Estimates, from a fitted model

Table. ML-estimated Debye θ [kelvin].
Zn1.6Pt0.4 is 298
BaSe4W is 141
Ca1.2Y2.8Bi3 [I-43d] is 202
KC4O2Br2H3S [P2/c] is 193
LiRhSn2 is 274
Co21.2Sn1.8B6 is 420
TaReGe is 303
BaGa2O2 [I4/mmm] is 304
LiSbAs2 [Pna21] is 242
Lu2Mn3Ge5 is 311
Ta0.567Nb0.243CoSb is 334
Al67Cu19.3W13.7 is 475
Sr0.9Ca0.1MnO2 is 411
Ni6Nb6Br is 351
HoIn2Ir [Cmcm] is 211
NdAl10Mo2 is 489
Mn2.4Zn0.6P2O8 is 492
Cu0.035V0.015HfO2 [P-3m1] is 457
ZrBiRh is 276
YbSi2 is 355
LuGaF4 is 253
Eu0.1La0.9Cu0.97Sb2 is 225
LiAlDy2Se2S3 is 270
Ba3ZnPtO6 is 324
CaCoBi2 is 183
Zr5Ge1.55Ru1.45 is 318
Ce0.6Tb0.4Ni0.74Bi1.9 is 181
IO is 148
LiCuAs is 307
Cr2CdRu2O8 is 479
NaBeP is 517
Hf0.17Ta0.83 is 239